Predictions of a model fitted to DFT for known or invented materials

We ran ML-r2SCAN with hybrid band edges on the Zr₀.₈Mg₀.₂O₁.₈/silicon insulator-semiconductor interface (remark: a learned potential made the glass; this method failed a lab check) and found that its electron barrier height is 1.29 eV.
When W(110) on Ga2O3(11−20) (corundum structure) is calculated with ML-r2SCAN+rVV10 with HSE06 band edges, the n-SBH is 0.45 eV.